Machine-learning estimates, not calculations

Task: estimate the ML-r2SCAN+rVV10 result for R-3m Y2C(0001) on P63/mmc Cr2AlC(10-10).
Answer: work of separation 2.2 J/m²

Task: estimate the ML-r2SCAN+rVV10 result for K3As(0001) on a MgO(100) substrate.
Answer: work of separation 0.3 J/m²

Q: What does ML-r2SCAN+rVV10 give for Fd-3m PrMg2(111) on Fd-3m LiGa(110)?
A: The work of separation is 1.7 J/m².

Q: What does ML-r2SCAN+rVV10 give for RbLaSe2(0001) on a Ca2AsI(0001) substrate?
A: The work of separation is 0.2 J/m².